# Surrogate-model predictions for real and hypothetical materials (not first-principles results)

When P63/mmc AuSn(10-10) on I-42m Cu2CdSiTe4(110) is calculated with ML-r2SCAN+rVV10 with HSE06 band edges (remark: this method failed a lab check), the electron barrier is 0.64 eV. We ran ML-r2SCAN+rVV10 with HSE06 band edges on cubic PbTe (100) contacted by cubic Cu3Au (100) (remark: this method failed a lab check) and found that its electron barrier is -0.31 eV. When orthorhombic Te2SO7 (010) contacted by antifluorite Ir2P (110) is calculated with ML-r2SCAN+rVV10 with HSE06 band edges (remark: this method failed a lab check), the electron barrier is 0.82 eV. We ran ML-r2SCAN+rVV10 with HSE06 band edges on rhombohedral InF3 (0001) contacted by hexagonal NbN (10-11) (remark: this method failed a lab check) and found that its electron barrier is 0.03 eV. When rhombohedral Bi2Se3 (0001) contacted by bcc K (100) is calculated with ML-r2SCAN+rVV10 with HSE06 band edges (remark: this method failed a lab check), the electron barrier is -1.00 eV. When cubic BaO (100) contacted by cubic ZrB12 (110) is calculated with ML-r2SCAN+rVV10 with HSE06 band edges (remark: this method failed a lab check), the electron barrier is 0.17 eV. When cubic CeO2 (110) contacted by fcc Ni (110) is calculated with ML-r2SCAN+rVV10 with HSE06 band edges (remark: this method failed a lab check), the electron barrier is 0.75 eV. We ran ML-r2SCAN+rVV10 with HSE06 band edges on I41md NbP(001) on F-43m HoNiSb(100) (remark: this method failed a lab check; 4f levels left out) and found that its electron barrier is 0.17 eV.